Every entry in this file is a machine-learned estimate of what the listed functional would return, not a calculated or measured result. Some random noise has been added.

Surrogate HSE06 binding energy (neutral pair from neutral constituents, positive if bound) for Pt on Si's site next to interstitial Hf in zinc-blende SiGe (F-43m, an ordered alloy): about 2.2 eV.
Next is a dopant-vacancy complex of composition In3AlV in diamond cubic silicon (#227) (remark: all defects neutral), where surrogate HSE06 puts the cumulative binding energy at 6.4 eV.
If you need the binding energy Eb (neutral defects, positive means attraction) for W on Si's site next to interstitial Zr in diamond cubic Si (Fd-3m), surrogate HSE06 gives 2.23 eV.
In the case of the Au_i defect in the interfacial region of NiSi2/SiGe(100) (remark: an idealized interface), the segregation energy (final minus initial energy as the dopant leaves the semiconductor interior for the best interface site) from surrogate r2SCAN is -2.2 eV.
